Formula, Symmetry, Case, Theory, Remark, Result
a-TbO₀.₉₁N₀.₃₉/GaN interface, -, -, ML-r²SCAN with hybrid band edges, a learned potential made the glass; this method failed a lab check; 4f levels left out, electron barrier 0.71 eV
Ta in Rh at 700 K, -, -, ML-r2SCAN, -, free energy of segregation to grain boundaries -0.18 eV
Ca₂Ba₂H₂O₃, "Pnnm, no. 58", "Ba and H on each other's sites, charge: 0", ML-r2SCAN, -, energy to exchange two nearby atoms 3.84 eV
1T-PdTe₂, -, (0001)-oriented surface, an ML model of the study of adsorption in HSE06 (starting from r²SCAN+rVV10's structures), -, adsorption energy of CO by HSE06 -0.04 eV
CuPt, "P4/mmm, no. 123", -, "ML-r²SCAN, quasi-harmonic to first order", -, mean linear thermal expansion at 300 K by r2SCAN 11.6 10⁻⁶/K
AlCuSeS, "I2₁2₁2₁, no. 24", "substitutional Mg impurity at the Cu site (Mg_Cu), in the growth limit that most favours this defect", ML-r²SCAN with HSE06 band edges, further charges may be stable, formation energy with Fermi level in mid gap 0.77 eV
Na₂B₂Se₇, "C2/c, no. 15", -, ML-r2SCAN, -, mean electron mass 0.77 electron masses
SnPtF₆, "C2/m, no. 12", -, ML-r²SCAN+rVV10, -, mean electron mass 1.79 electron masses
TiAl(101) on a Mo₂C(111) substrate, -, -, ML-r²SCAN+rVV10, this method failed a lab check, work of separation 3.76 J/m²
YV2Mn, P4/mmm, -, ML-r2SCAN, -, energy of formation 0.07 eV per atom
Fd-3m LaPt2(100) on I-4 BPO4(100), -, -, ML-r²SCAN+rVV10, this method failed a lab check, work of separation 1.07 J/m²
PtCsAs, "R3̄m, no. 166", -, ML-PBEsol, -, bulk modulus 36.9 GPa
AlAsS₄, "P4̄2c, no. 112", substitutional F impurity at the S site (F_S), ML-HSE06, further charges may be stable, transition level above valence band (0/-1) 1.52 eV
Mg₃YAsP₂, "P6₃mc, no. 186", -, ML-r²SCAN+rVV10, -, shear modulus 41.5 GPa
RuIn₃Zn₉Y₆, "Cmmm, no. 65", -, ML-r2SCAN, without LO-TO splitting, top optical phonon 222 cm⁻¹
GaAu on a-SiO₂, -, -, ML-r2SCAN, a learned potential made the glass; this method failed a lab check, effective work function 4.32 eV
a-Si₀.₃₉La₀.₃Ta₀.₂Ti₀.₁₁Ox, -, -, an ML model of a learned potential, -, density 4.89 g/cm³
Ti2NbSb, P4/mmm, -, ML-PBEsol, -, energy of formation -0.38 eV per atom
La6RhBi2, P-62m, "neutral La vacancy, La-rich", ML-r2SCAN, -, defect formation energy 1.37 eV
Bi₂Mg₂Sr, "P3̄m1, no. 164", substitutional Ni impurity at the Mg site (Ni_Mg), ML-r²SCAN+rVV10 with HSE06 band edges, further charges may be stable, transition level above valence band (0/-1) 0.39 eV
Ti2GaB2, Pmmn, -, ML-revTPSS, -, energy of formation -0.82 eV per atom
Ta₃Al₂S₆, "R32, no. 155", -, ML-r²SCAN+rVV10, -, energy of formation -1.14 eV per atom
TaS₃(101̄) [P2₁/m] with a CrB(010) [Cmcm] overlayer, -, -, ML-r²SCAN+rVV10, this method failed a lab check, work of separation 2.30 J/m²
BaNiF4, I4/mcm, -, ML-r2SCAN, -, mean electron mass 3.5 electron masses